According to ML-r2SCAN+rVV10 with HSE06 band edges, 1L-WSi₂N₄ in contact with NiTe₂ (remark: this method failed a lab check) has an electron barrier of 1.59 eV.